1. orthorhombic HgH2SO2F4 in Pmn21, orthorhombic: ML-DFT (r2SCAN) largest longitudinal d 14.1 pC/N
2. Mg2Co5Ge4 in Pbam: ML-DFT (r2SCAN) net moment 0.001 μB per atom